# Learned estimates of DFT results for materials that may not exist

Q: What does ML-r2SCAN meta-GGA give for the (100) surface of triclinic Ti10Al2Si3Ru15 [P-1, #2]?
A: The E_ads(H) from r2SCAN is -1.0 eV.

Task: estimate the ML-r2SCAN+rVV10 result for the TiC(100)/1L-WSSe (Se side down) contact.
Answer: ideal work of separation (unrelaxed) 0.4 J/m^2